Estimates for ideal, clean interfaces

- C2/m NbTe2(20-1) on P63/mmc NiSb(10-11): surrogate r2SCAN+rVV10 work of separation 1.12 J/m²
- Mg₂Sn(110) deposited on CuInSe₂(110): surrogate r2SCAN+rVV10 work of separation 0.86 J/m²
- Bi₂Ru₂O₇(111) deposited on K(100): surrogate r2SCAN+rVV10 work of separation 1.77 J/m²
- P63/mmc Mg(10-10) on P-3m1 Ni2In3(10-10): surrogate r2SCAN+rVV10 work of separation 2.07 J/m²
- Zr₃AlN(021) deposited on Ga₂Te₅(121): surrogate r2SCAN+rVV10 (remark: this method failed a lab check: work of separation) work of separation 2.65 J/m²
- CuAl₂(110) deposited on Cu₂CdGeSe₄(001): surrogate r2SCAN+rVV10 (remark: this method failed a lab check: work of separation) work of separation 0.98 J/m²
- tetragonal YSi₂(001) deposited on NbRh₃(100): surrogate r2SCAN+rVV10 work of separation 5.93 J/m²
- α-W(100) deposited on ScN(100): surrogate r2SCAN+rVV10 (remark: this method failed a lab check: work of separation) work of separation 5.06 J/m²
- BaF₂(111)/Ag(111) interface: surrogate r2SCAN+rVV10 (remark: this method failed a lab check: a work of adhesion's change between two substrates) work of separation 0.44 J/m²
- polar orthorhombic hafnia-structured HfO₂(100)/Pd(111) interface: surrogate r2SCAN+rVV10 (remark: this method failed a lab check: a work of adhesion's change between two substrates) work of separation 1.32 J/m²
- Ti₂InN(0001) deposited on MgO₂H₂(0001): surrogate r2SCAN+rVV10 (remark: this method failed a lab check: work of separation) work of separation 0.46 J/m²
- fcc Co(100) deposited on CaHBr(001): surrogate r2SCAN+rVV10 (remark: this method failed a lab check: work of separation) work of separation 0.23 J/m²